Machine-learning estimates, not calculations

hexagonal LaGa2(10-12) on an orthorhombic CaCl2(100) substrate
functional: ML-r2SCAN+rVV10
remark: this method failed a lab check: work of separation
work of separation: 0.7 J/m²

orthorhombic Fe3C(010) on an orthorhombic OsP2(010) substrate
functional: ML-r2SCAN+rVV10
remark: this method failed a lab check: work of separation
work of separation: 3.83 J/m²

hexagonal YSi2(11-20) on an orthorhombic BaPdS2(110) substrate
functional: ML-r2SCAN+rVV10
remark: this method failed a lab check: work of separation
work of separation: 0.64 J/m²

monoclinic CuAl(001) on a tetragonal PrSF(001) substrate
functional: ML-r2SCAN+rVV10
remark: this method failed a lab check: work of separation
work of separation: 1.29 J/m²

rhombohedral Bi4Se3(0001) on a trigonal MgI2(0001) substrate
functional: ML-r2SCAN+rVV10
remark: this method failed a lab check: work of separation
work of separation: 0.25 J/m²

tetragonal TaP(001) on a cubic Pd(111) substrate
functional: ML-r2SCAN+rVV10
work of separation: 5.67 J/m²

cubic ThSe(100) on a hexagonal SrP(10-10) substrate
functional: ML-r2SCAN+rVV10
remark: this method failed a lab check: work of separation
work of separation: 0.97 J/m²

Fm-3m Al(111) on Pm-3m HfRu(110)
functional: ML-r2SCAN+rVV10
work of separation: 3.38 J/m²

rhombohedral LiPb(11-20) on a tetragonal CdZnTe2(100) [zincblende (110)] substrate
functional: ML-r2SCAN+rVV10
remark: this method failed a lab check: work of separation
work of separation: 0.59 J/m²

cubic K(100) on a tetragonal Nb5Te4(110) substrate
functional: ML-r2SCAN+rVV10
work of separation: 0.53 J/m²

orthorhombic TaB(111) on a cubic ZrRu(110) substrate
functional: ML-r2SCAN+rVV10
work of separation: 4.87 J/m²

cubic Al(110) on an orthorhombic Ag2BaSnS4(001) substrate
functional: ML-r2SCAN+rVV10
remark: this method failed a lab check: work of separation
work of separation: 0.94 J/m²

monoclinic Pt6Si5(001) on a hexagonal Mg(10-11) substrate
functional: ML-r2SCAN+rVV10
work of separation: 2.8 J/m²

tetragonal Sn(101) on a cubic ScPd3(110) substrate
functional: ML-r2SCAN+rVV10
work of separation: 3.02 J/m²

I4/mmm Pa(101) on F-43m BP(111)B
functional: ML-r2SCAN+rVV10
remark: this method failed a lab check: work of separation
work of separation: 3.49 J/m²

P6/mmm MgB2(0001) on P6/mmm SrPd5(0001)
functional: ML-r2SCAN+rVV10
work of separation: 4.06 J/m²